| Crystal | Space group | Functional | E$_{f}$ [eV atom⁻¹] |
|---|---|---|---|
| rhombohedral NaZn₄AsP₂ | R-3m | ML-r2SCAN | -0.3 |
| Sn$_{3}$Zr$_{6}$Mg$_{2}$Sb$_{9}$ | C2/m, monoclinic | ML-r2SCAN+rVV10 | -0.6 |
| CoFe$_{6}$Al$_{12}$Sc$_{4}$Ba$_{3}$ | P-4, tetragonal | ML-r2SCAN | -0.2 |
| Mg$_{6}$Ni$_{6}$Ge$_{8}$Pt$_{9}$ | Amm2, orthorhombic | ML-r2SCAN | -0.5 |
| Cu$_{2}$Ca$_{8}$O$_{9}$ | C2/m, monoclinic | ML-r2SCAN | -2.7 |
| Na13Cd3 | Amm2 | ML-r2SCAN+rVV10 | 0.0 |
| CuHfF | P-6m2, hexagonal | ML-r2SCAN | -1.5 |
| Ba2Sr8Ni | C2/m | ML-r2SCAN | 0.1 |
| V$_{6}$NaS$_{8}$ | P2, monoclinic | ML-r2SCAN | -1.3 |
| C$_{16}$H$_{21}$NHg$_{2}$ | P2$_{1}$, monoclinic | ML-r2SCAN+rVV10 | 0.0 |
| Ho$_{3}$Y$_{2}$La$_{5}$ | P-4m2, tetragonal | ML-r2SCAN | 0.0 |
| CdBr | P-3m1 | ML-r2SCAN+rVV10 | -0.7 |